Surrogate-model predictions

## ordered Hf$_{0.5}$Zr$_{0.5}$O$_2$ (Pc), indium–scandium complex (In$_\text{Zr}$–Sc$_\text{Zr}$), modeled as an ordered alloy
surrogate HSE06 results
remark: shallow levels aren't counted
transition level above valence band (+1/0): 0.51 eV

## fluorite calcium fluoride, hydrogen–lithium complex (H$_\text{i}$–Li$_\text{i}$)
ML-HSE06 results
remark: shallow levels aren't counted
transition level above valence band (+2/0): 5.36 eV

## monoclinic HfO2 (P21/c), interstitial Cu next to interstitial N
surrogate HSE06 results
binding energy (positive if they attract) (Cu_i(+2) + N_i(+2) → Cu_i–N_i(+4)): -0.54 eV

## silicon-I, silver–palladium complex (Ag$_\text{Si}$–Pd$_\text{Si}$)
surrogate HSE06 results
binding energy (positive if they attract) (Ag_Si(0) + Pd_Si(+1) → Ag_Si–Pd_Si(+1)): 1.55 eV

## 4H-silicon carbide (P6$_3$mc), scandium–sodium complex (Sc$_\text{Si}$–Na$_\text{i}$)
estimated HSE06 results
binding energy (positive if they attract) (Fermi level at the conduction band's bottom): 0.8 eV

## rutile stannic oxide, aluminum–tellurium complex (Al$_\text{Sn}$–Te$_\text{O}$)
ML-predicted HSE06 results
remark: shallow levels aren't counted
transition level above valence band (+5/+3): 0.96 eV

## beta-gallia, cadmium–lithium complex (Cd$_\text{Ga}$–Li$_\text{Ga}$)
surrogate HSE06 results
binding energy (positive if they attract) (Fermi level at the host's own trapped hole's level): 0.68 eV

## ZB indium(III) phosphide, boron–oxygen complex (B$_\text{In}$–O$_\text{P}$)
ML-estimated HSE06 results
binding energy (positive if they attract) (B_In(0) + O_P(0) + e⁻ → B_In–O_P(-1)): 0.42 eV

## alpha-Al2O3 (R-3c), Zn on Al's site next to interstitial K
ML-HSE06 results
remark: shallow levels aren't counted
transition level above valence band (+1/0): 0.67 eV

## 2H-molybdenum(IV) sulfide, vacancy–lithium complex (V$_\text{Mo}$–Li$_\text{i}$)
ML-predicted HSE06 results
binding energy (positive if they attract) (v_Mo(-1) + Li_i(+1) → v_Mo–Li_i(0)): 0.81 eV

## cubic gallium(III) arsenide, sodium–scandium complex (Na$_\text{Ga}$–Sc$_\text{Ga}$)
surrogate HSE06 results
binding energy (positive if they attract) (Fermi level at mid-gap): -0.02 eV

## zircon-type ZrSiO$_4$, magnesium–tantalum complex (Mg$_\text{Si}$–Ta$_\text{Zr}$)
ML-HSE06 results
remark: shallow levels aren't counted
transition level below conduction band (+1/-1): 5.28 eV

## zinc-blende GaP (F-43m), O on P's site next to interstitial vanadium (V, which isn't a vacancy)
ML-HSE06 results
remark: shallow levels aren't counted
transition level below conduction band (+2/+1): 1.59 eV

## cubic diamond (carbon), germanium–rhenium complex (Ge$_\text{C}$–Re$_\text{C}$)
estimated HSE06 results
remark: shallow levels aren't counted
transition level above valence band (+2/+1): 2.18 eV

## titania (P4$_2$/mnm), diffusion of titanium-site phosphorus via titanium vacancies, rutile, q = -3
ML-estimated HSE06 results
migration barrier: 2.54 eV

## monoclinic zirconium oxide, fluorine–chlorine complex (F$_\text{O}$–Cl$_\text{i}$)
ML-HSE06 results
remark: shallow levels aren't counted
transition level above valence band (+2/+1): 2.16 eV

## rutile germanium oxide, lithium–phosphorus complex (Li$_\text{Ge}$–P$_\text{Ge}$)
surrogate HSE06 results
remark: shallow levels aren't counted
transition level above valence band (+2/+1): 0.13 eV

## alpha-stannous oxide (P4/nmm), niobium atom occupying a tin lattice site neighboring an interstitial vanadium atom
estimated HSE06 results
remark: shallow levels aren't counted
transition level above valence band (+3/+2): 0.19 eV

## ceria (cerium(IV) oxide) (Fm-3m), boron–calcium complex (B$_\text{Ce}$–Ca$_\text{Ce}$)
surrogate HSE06 results
binding energy (positive if they attract) (Fermi level at mid-gap): 0.2 eV

## 2H-tungsten disulphide, iron–vacancy complex (Fe$_\text{W}$–V$_\text{W}$)
estimated HSE06 results
remark: shallow levels aren't counted
transition level above valence band (-1/-2): 0.87 eV

## ordered In$_{0.5}$Ga$_{0.5}$As (P-4m2), diffusion of arsenic-site silicon via arsenic vacancies, ordered zinc-blende, q = 0
ML-predicted HSE06 results
migration barrier: 2.38 eV

## low quartz (silicon dioxide), carbon–vacancy complex (C$_\text{O}$–V$_\text{Si}$)
estimated HSE06 results
binding energy (positive if they attract) (Fermi level at the conduction band's bottom): -3.27 eV

## wurtzite zinc(II) oxide, iron–sulfur complex (Fe$_\text{Zn}$–S$_\text{O}$)
ML-predicted HSE06 results
binding energy (positive if they attract) (Fe_Zn(+2) + S_O(0) → Fe_Zn–S_O(+2)): 0.1 eV

## rhombohedral lanthanum aluminum oxide (R-3c), zinc–chromium complex (Zn$_\text{La}$–Cr$_\text{i}$)
ML-HSE06 results
remark: shallow levels aren't counted
transition level above valence band (+1/0): 2.98 eV

## Sc2O3 (Ia-3), Mo migration by the interstitial mechanism, bixbyite, charge +2
estimated r2SCAN results
migration barrier: 2.14 eV

## ZnSe (F-43m), Ga migration by the interstitial mechanism, zinc-blende, charge +3
ML-estimated r2SCAN results
migration barrier: 1.23 eV

## zinc-blende gallium antimonide (F-43m), lanthanum–zinc complex (La$_\text{Ga}$–Zn$_\text{Ga}$)
ML-predicted HSE06 results
remark: shallow levels aren't counted
transition level above valence band (0/-1): 0.07 eV

## zinc-blende aluminum arsenide (F-43m), iron–fluorine complex (Fe$_\text{Al}$–F$_\text{i}$)
ML-predicted HSE06 results
binding energy (positive if they attract) (Fermi level at the valence band's top): 0.1 eV

## wurtzite BeO (P63mc), B on Be's site next to interstitial Li
ML-HSE06 results
remark: shallow levels aren't counted
transition level above valence band (0/-2): 7.66 eV

## IGZO (P2/m), vanadium interstitial migration, ordered crystalline, q = +5
ML-r2SCAN results
migration barrier: 1.67 eV

## beta-silicon nitride (P6$_3$/m), arsenic–phosphorus complex (As$_\text{Si}$–P$_\text{N}$)
surrogate HSE06 results
remark: shallow levels aren't counted
transition level above valence band (-1/-3): 5.07 eV

## wurtzite GaN (P63mc), Be on Ga's site next to Y on Ga's site
ML-HSE06 results
binding energy (positive if they attract) (Be_Ga(-1) + Y_Ga(0) → Be_Ga–Y_Ga(-1)): 0.2 eV